* rhombohedral Mg₄NiTi₂ (R-3m): ML-DFT (r2SCAN) elastic constant (C13) 28 GPa
* Y8Pu2Np6Pt7O21 (R3m): ML-DFT (r2SCAN) estimated least direct gap with spin-orbit coupling 0.38 eV